Learned estimates of DFT results for possibly hypothetical materials (not first-principles results)

ML-DFT-r2SCAN predicts that La7Mg2ZnCu6Sn3 in Cmcm has an absorptive part of the interband relative permittivity at 5 eV of 7.18.

ML-DFT-r2SCAN gives Pt3AuZn12 intermetallic in P4/mmm an absorptive part of the interband relative permittivity at 5 eV of 6.15.

ML-DFT-r2SCAN predicts that CaMgGa4 intermetallic in P-6m2 has an absorptive part of the interband relative permittivity at 5 eV of 4.56.

ML-DFT-r2SCAN predicts that Sc12RhSn3 intermetallic in Pmmm has an absorptive part of the interband relative permittivity at 5 eV of 7.92.

ML-DFT-r2SCAN gives Li5Ca8Mg5In8Rh6 in P4/mmm an absorptive part of the interband relative permittivity at 5 eV of 4.39.

ML-DFT-r2SCAN gives ZrSc14Pd intermetallic in Cmmm an absorptive part of the interband relative permittivity at 5 eV of 4.96.

ML-DFT-r2SCAN predicts that the yttrium nickel phosphide YNi3P2 in Pmm2 has an absorptive part of the interband relative permittivity at 5 eV of 7.79.

ML-DFT-r2SCAN predicts that the zirconium tantalum arsenide ZrTaAs2 in P6_3mc has an absorptive part of the interband relative permittivity at 5 eV of 11.3.

ML-DFT-r2SCAN predicts that Ba2La2FeSb8Ir6Rh in R3 has an absorptive part of the interband relative permittivity at 5 eV of 8.8.

ML-DFT-r2SCAN predicts that Ca2AgAl intermetallic in Fm-3m has an absorptive part of the interband relative permittivity at 5 eV of 3.64.

ML-r2SCAN+rVV10 gives the hafnium molybdenum telluride HfMo2Te6 in C2/m an absorptive part of the interband relative permittivity at 5 eV of 10.8.

ML-DFT-r2SCAN predicts that NiIr intermetallic in P4/mmm has an absorptive part of the interband relative permittivity at 5 eV of 5.34.